Estimated by a model fitted to DFT

Crystal  Space group  Case  Theory  Result
4H-SiC  -  Be at a site normally held by Si next to interstitial Co  surrogate HSE06  binding energy evaluated at the conduction band's bottom 1.44 eV
θ-Al2O3  -  Zn on Al's site next to a vacancy of O  ML-HSE06  binding energy of the -1 complex 1.11 eV
monoclinic HfO2  P21/c  single Li atom replacing Hf immediately neighbouring Al substituting for Hf  surrogate HSE06  association energy for Al_Hf(-1) + Li_Hf(-3) → Al_Hf–Li_Hf(-4) -0.17 eV